{"formula": "PbCaCl6", "sg": "R-3", "xc": "ML-r2SCAN+rVV10 shifted to the HSE06 gap", "theoretical maximum power conversion efficiency of a 0.5 μm thick solar cell from direct absorption [%]": 5}
{"formula": "Ba2 F4 Li1", "sg": "No. 14", "xc": "ML-r2SCAN", "longitudinal sound velocity [km/s]": 3.9}
{"formula": "Ca1 Mg1 Nb2 Pd6 Zn6", "sg": "No. 119", "xc": "ML-r2SCAN", "smallest principal Drude plasma energy ħω_p [eV]": 2.1}
{"formula": "In1 K1 O3 Pt1", "sg": "No. 12", "xc": "ML-r2SCAN", "cohesive energy E_c including the spin-orbit interaction [eV atom⁻¹]": 4.2}
{"formula": "Mg1 P2 Rb1 Y1", "sg": "No. 156", "xc": "ML-r2SCAN + spin-orbit coupling", "r2SCAN E_g w/ SOC [eV]": 1.4}
{"formula": "MnGa(FeO3)2", "sg": "P-1", "xc": "ML-r2SCAN+U shifted to the HSE06 gap", "α_dir(589 nm) [per μm]": 0}
{"formula": "Au7 Ta1", "sg": "No. 139", "xc": "ML-r2SCAN", "average acoustic velocity [km/s]": 1.4}
{"formula": "O3 V1 Zn1", "sg": "No. 2", "case": "T/K = 300", "xc": "ML-r2SCAN+U", "90% quantile of the κ_L-weighted phonon frequency distribution [1/cm]": 296}
{"formula": "Al2 Ba1 Mg3", "sg": "No. 12", "xc": "ML-r2SCAN", "imaginary permittivity ε″ at 633 nm": 24}
{"formula": "Cr3 Mg2 Zn1", "sg": "No. 123", "xc": "ML-r2SCAN", "imaginary permittivity ε″ at 633 nm": 20}
{"formula": "InGaO3(11-20) deposited on lanthanum rhodate (001)", "xc": "ML-r2SCAN+rVV10 with HSE06 band edges", "electron barrier from LaRhO3 into InGaO3 [eV]": -0.5}
{"formula": "WRh2B", "sg": "P1", "xc": "ML-r2SCAN", "Debye characteristic temperature [K]": 408}
{"formula": "Eu1 K4 Se6 Si2", "sg": "No. 5", "xc": "ML-r2SCAN+U", "asymptotic Curie temperature [K]": 0}
{"formula": "Ca1 Cl2 H1", "sg": "No. 12", "xc": "ML-r2SCAN+rVV10 shifted to the HSE06 gap", "predicted optical absorption onset relative to E_g [eV]": 0.24}
{"formula": "Lu1 S2 Sb1 Se1", "sg": "No. 129", "xc": "ML-r2SCAN + spin-orbit coupling", "valence-band spin splitting Δ_v [meV]": 0.0}
{"formula": "Ag2 Ca6 Pd1 Rh1", "sg": "No. 14", "xc": "ML-r2SCAN", "V/N [Å^3/atom]": 28}
{"formula": "rhombohedral gallium oxide (0001)/orthorhombic bismuth vanadate (010)", "xc": "ML-r2SCAN+rVV10", "interface dipole potential [eV]": -0.1}
{"formula": "Ba1 Be2 P2", "sg": "No. 164", "case": "T/K = 300", "xc": "ML-r2SCAN", "heat-capacity-weighted relative anharmonic linewidth (% of phonon frequency)": 1.2}
{"formula": "Y4AsPSe2", "sg": "Fm-3m", "xc": "ML-r2SCAN+rVV10", "imaginary dielectric function ε_2 (interband only) at 3 eV": 5.4}
{"formula": "As5 Co1 Li4 Mn4", "sg": "No. 6", "xc": "ML-r2SCAN", "absolute spin polarisation at the Fermi level [%]": 19}
{"formula": "Al2 Cu2 La1 Sc9 Sn1", "sg": "No. 129", "xc": "ML-r2SCAN", "imaginary permittivity ε″ at 633 nm": 17}
{"formula": "Bi1 Cu1 Ta6", "sg": "No. 200", "xc": "ML-r2SCAN", "remark": "probably metallic, and in good metals electrons carry most of the heat", "minimum lattice thermal conductivity κ_min [W m-1 K-1]": 0.59}
{"formula": "Th2SnAs", "sg": "Cc", "xc": "ML-r2SCAN+rVV10", "real part ε_1 of the complex permittivity for 633 nm light": 6}
{"formula": "Ba5 O15 Ta4", "sg": "No. 164", "xc": "ML-r2SCAN", "predicted rate of change of the minimum vertical gap with the natural logarithm of volume [eV]": -0.1}